Surrogate-model predictions

We ran estimated r2SCAN+rVV10 on Pm-3m YZn(110) on P63/mcm Ta5N6(10-10) and found that its ideal work of separation is 3.64 J/m^2.